Neural-network predictions for materials that may not exist (not simulated directly).

formula  method  unrelaxed work of separation W<sub>sep</sub> [J/m^2]
Ca<sub>2</sub>N–single-layer SnS interface  ML-r²SCAN+rVV10  2.3
TiC(100)–single-layer InSe interface  ML-r²SCAN+rVV10  0.4
PtTe<sub>2</sub>–single-layer MoS<sub>2</sub> interface  ML-r²SCAN+rVV10  0.3
Td-MoTe<sub>2</sub>–single-layer α-In<sub>2</sub>Se<sub>3</sub> (tetrahedral In down) interface  ML-r²SCAN+rVV10  0.2
Pb(100)–single-layer ZrS<sub>3</sub> interface  ML-r²SCAN+rVV10  0.4
monolayer WSe2 on Ti(10-11)  ML-r²SCAN+rVV10  1.9
VS<sub>2</sub>–single-layer MoSSe (Se side down) interface  ML-r²SCAN+rVV10  0.3
CuZn(110)–single-layer GaSe interface  ML-r²SCAN+rVV10  0.3
Pt(100)–single-layer SnSe<sub>2</sub> interface  ML-r²SCAN+rVV10  3.2
monolayer SnS2 on Ti(0001)  ML-r²SCAN+rVV10  8.7
Au(100)–single-layer PdSe<sub>2</sub> interface  ML-r²SCAN+rVV10  1.0
Ag(100)–single-layer PbI<sub>2</sub> interface  ML-r²SCAN+rVV10  0.4
monolayer ZrNCl on RhTe2  ML-r²SCAN+rVV10  0.2
TaC(100)–single-layer MoSi<sub>2</sub>N<sub>4</sub> interface  ML-r²SCAN+rVV10  0.5
monolayer Bi2Se3 on Ti(10-11)  ML-r²SCAN+rVV10  6.0
TiC(100)–single-layer ZrSe<sub>2</sub> interface  ML-r²SCAN+rVV10  0.5
graphite–single-layer PdS<sub>2</sub> interface  ML-r²SCAN+rVV10  0.3
NiAl(110)–single-layer PdS<sub>2</sub> interface  ML-r²SCAN+rVV10  1.7
NiTe<sub>2</sub>–single-layer InSe interface  ML-r²SCAN+rVV10  0.3
monolayer antimonene on Nb(110)  ML-r²SCAN+rVV10  1.8
NiSi<sub>2</sub>(111)–single-layer MoSe<sub>2</sub> interface  ML-r²SCAN+rVV10  0.4
Ru(10-10)–single-layer GeS interface  ML-r²SCAN+rVV10  3.8
TaC(100)–single-layer Bi<sub>2</sub>Se<sub>3</sub> interface  ML-r²SCAN+rVV10  0.7
Td-WTe<sub>2</sub>–single-layer Sb<sub>2</sub>Te<sub>3</sub> interface  ML-r²SCAN+rVV10  0.3
monolayer HfSe2 on VN(100)  ML-r²SCAN+rVV10  0.6
Pt(110)–single-layer InSe interface  ML-r²SCAN+rVV10  1.3
1T-TaSe<sub>2</sub>–single-layer PbI<sub>2</sub> interface  ML-r²SCAN+rVV10  0.2
monolayer PtSe2 on RuAl(110)  ML-r²SCAN+rVV10  1.8
Au(111)–single-layer arsenene interface  ML-r²SCAN+rVV10  0.8
monolayer MoS2 on Mg(10-10)  ML-r²SCAN+rVV10  0.7
VSe<sub>2</sub>–single-layer ZrNCl interface  ML-r²SCAN+rVV10  0.2
CoSi<sub>2</sub>(110)–single-layer SnO interface  ML-r²SCAN+rVV10  1.4